Output of a DFT surrogate for real and hypothetical materials (not simulated directly)

La12Si3NiAg4Pd2O9 [P3m1, No. 156] was studied in ML-r²SCAN, where its σ_abs/V for a small spherical nanoparticle in water at λ = 700–1350 nm equals 7.85 μm²/μm³.
Within ML-r²SCAN, Y2Hf4Zr4Co5Ru5 [P-43m, No. 215] is found to have a σ_abs/V for a small spherical nanoparticle in water at λ = 700–1350 nm of 4.92 μm²/μm³.
ordered MnHg0.5Cd0.5 [P4/mmm, No. 123] was studied in ML-r²SCAN, where its σ_abs/V for a small spherical nanoparticle in water at λ = 700–1350 nm equals 5.87 μm²/μm³.
Within ML-r²SCAN, Cu8PtGe2 [C2/m, No. 12] is found to have a σ_abs/V for a small spherical nanoparticle in water at λ = 700–1350 nm of 3.37 μm²/μm³.
Within ML-r²SCAN, MgHfZnCu [F-43m] is found to have a σ_abs/V for a small spherical nanoparticle in water at λ = 700–1350 nm of 6.06 μm²/μm³.
Pt3In5 [C2/m, No. 12] was studied in ML-r²SCAN, where its σ_abs/V for a small spherical nanoparticle in water at λ = 700–1350 nm equals 4.39 μm²/μm³.
Np2O2Br5 [Cmmm, No. 65] was studied in ML-r²SCAN, where its σ_abs/V for a small spherical nanoparticle in water at λ = 700–1350 nm equals 4.27 μm²/μm³.
Within ML-r²SCAN, HfZr2Rh [P4/mmm, No. 123] is found to have a σ_abs/V for a small spherical nanoparticle in water at λ = 700–1350 nm of 4.08 μm²/μm³.
Within ML-r²SCAN, ZrCrMnGa [F-43m] is found to have a σ_abs/V for a small spherical nanoparticle in water at λ = 700–1350 nm of 5.16 μm²/μm³.
K2Ba4Mg7Zn2Au4 [P1, No. 1] was studied in ML-r²SCAN, where its σ_abs/V for a small spherical nanoparticle in water at λ = 700–1350 nm equals 5.99 μm²/μm³.
TiNi2AuC [P4/mmm, No. 123] was studied in ML-r²SCAN, where its σ_abs/V for a small spherical nanoparticle in water at λ = 700–1350 nm equals 4.99 μm²/μm³.
Within ML-r²SCAN, SrZnGa3 [I-4m2, No. 119] is found to have a σ_abs/V for a small spherical nanoparticle in water at λ = 700–1350 nm of 6.06 μm²/μm³.
BaSn3SbRu2 [P2/c, No. 13] was studied in ML-r²SCAN, where its σ_abs/V for a small spherical nanoparticle in water at λ = 700–1350 nm equals 5.06 μm²/μm³.
Within ML-r²SCAN, NbCrCu2 [P4/mmm, No. 123] is found to have a σ_abs/V for a small spherical nanoparticle in water at λ = 700–1350 nm of 4.09 μm²/μm³.
Zr5Pd2Ga5 [P4/m] was studied in ML-r²SCAN, where its σ_abs/V for a small spherical nanoparticle in water at λ = 700–1350 nm equals 4.87 μm²/μm³.
YP2Sn5 [Imm2, No. 44] was studied in ML-r²SCAN, where its σ_abs/V for a small spherical nanoparticle in water at λ = 700–1350 nm equals 3.58 μm²/μm³.
La7Pd2Zn [P4/mbm] was studied in ML-r²SCAN, where its σ_abs/V for a small spherical nanoparticle in water at λ = 700–1350 nm equals 3.93 μm²/μm³.
Pt2AuBi4 [Fd-3m] was studied in ML-r²SCAN+rVV10, where its σ_abs/V for a small spherical nanoparticle in water at λ = 700–1350 nm equals 4.42 μm²/μm³.
Within ML-r²SCAN, VCrGe2 [P21] is found to have a σ_abs/V for a small spherical nanoparticle in water at λ = 700–1350 nm of 4.02 μm²/μm³.
Sr2Sc10Al2Fe2Pt [P1, No. 1] was studied in ML-r²SCAN, where its σ_abs/V for a small spherical nanoparticle in water at λ = 700–1350 nm equals 5.71 μm²/μm³.
Ca2RhS2 [C2/m, No. 12] was studied in ML-r²SCAN, where its σ_abs/V for a small spherical nanoparticle in water at λ = 700–1350 nm equals 8.00 μm²/μm³.
Nb3Cu3C [Fd-3m, No. 227] was studied in ML-r²SCAN, where its σ_abs/V for a small spherical nanoparticle in water at λ = 700–1350 nm equals 4.18 μm²/μm³.
LaPd4Al8 [I4/mmm, No. 139] was studied in ML-r²SCAN, where its σ_abs/V for a small spherical nanoparticle in water at λ = 700–1350 nm equals 5.23 μm²/μm³.
PrInTl [P63/mmc, No. 194] was studied in ML-r²SCAN, where its σ_abs/V for a small spherical nanoparticle in water at λ = 700–1350 nm equals 4.41 μm²/μm³.